Values estimated by a neural network

Y3IrSi3 (space group C2/m, no. 12) | ML-r²SCAN | visible light transmittance of a 10 nm film 32.7 %
AuAsS (space group P-1, no. 2) | ML-r2SCAN+rVV10 shifted to the HSE06 gap | refractive index at 589 nm 3.97
Ca2ZnMoO6 (space group P2_1/c, no. 14), at 300 K | ML-r²SCAN | median mean free path of heat carriers 16.0 nm
K(SeO3)F (space group P-1), at 300 K | ML-r²SCAN | 100 × κC/(κP + κC) 33.4
ZnBr2 (space group I-42d) | ML-r2SCAN+rVV10 and r2SCAN | max. piezo charge constant d (shear mode) 13.3 pC/N
Cs2AsTe3 (space group P1) | ML-r2SCAN+rVV10 | electron mass parallel to the c-axis 0.61 m_0
Ba3Fe2CO8 (space group Pnma, no. 62) | ML-r2SCAN+U | E 94 GPa
C17F23GeO4 (space group P1, no. 1) | ML-r2SCAN+rVV10 | estimated minimum vertical gap between the valence and conduction bands 2.51 eV
HfAgSeO3F5 (space group P2_1/c, no. 14) | ML-r²SCAN | sub-gap reflectivity R 0.0552
Os2ZrSi (space group Fm-3m, no. 225) | ML-r2SCAN+rVV10 | estimated derivative of the band gap with respect to ln V -0.34 eV
RaSiTeSe2 (space group Pnma, no. 62) | ML-r²SCAN | electron Fröhlich coupling constant 2.45
Ce9Y4Se9S7 (space group Ibam) | ML-r2SCAN+rVV10 | position of the lowest plasmon resonance 14.9 eV